All results below come from a machine-learned surrogate that estimates what the named method would give; none is a calculation or measurement. Some random noise has been added.

The surrogate r2SCAN number for the segregation energy (minimum dopant energy over interface sites minus its energy within the semiconductor) of Be on the Ge sublattice at the Ni3Ge/Ge(111) interface (remark: an idealized interface) is -0.3 eV.
What does surrogate r2SCAN give for the interface segregation energy (referenced to the dopant inside the semiconductor, negative if the best interface site attracts it) of an interstitial Pt atom at the junction of Zn and Si(100) (remark: an idealized interface)? -2.75 eV.
What does surrogate r2SCAN give for the segregation energy (energy change on moving the dopant from inside the semiconductor to its most stable interface site) of a single Te atom replacing Si at an interface site in the AuAl2 (fluorite type)/SiGe(100) stack (remark: an idealized interface)? -2.2 eV.
Turning to a single Se atom replacing Ge at the Ge(110) face beneath a layer of TaPd2 (relaxed from COD 1523675) (remark: an idealized interface), the surrogate r2SCAN interface segregation energy amounts to about -2.1 eV.
For the interfacial segregation energy (energy at the preferred interface site, taking the semiconductor interior as zero) of interstitial Ag at an interface site in the TiGe2/Si(111) stack (remark: an idealized interface), surrogate r2SCAN yields -1.8 eV.
Here the interfacial segregation energy (energy at the preferred interface site, taking the semiconductor interior as zero) for the Hf (hcp)/Ge(110) heterointerface hosting substitutional S on the Ge site (remark: an idealized interface) is given by surrogate r2SCAN as about -3.32 eV.
The surrogate r2SCAN value of the solute segregation energy (energy with the dopant at its preferred interface site less that with it in the semiconductor) for Sn at a site normally held by Ge at the interface between Y3Si5 and Ge(111) (remark: an idealized interface) is -0.1 eV.
If surrogate r2SCAN is used for the F interstitial at the boundary between SiGe(100) and a film of VIr (remark: an idealized interface), the resulting segregation energy (minimum dopant energy over interface sites minus its energy within the semiconductor) is about -0.6 eV.
Surrogate r2SCAN puts the segregation energy (dopant energy at the best interface site minus that inside the semiconductor) for an interface between Tl and Ge(100) containing Si occupying one Ge site (remark: an idealized interface) at 0.1 eV.
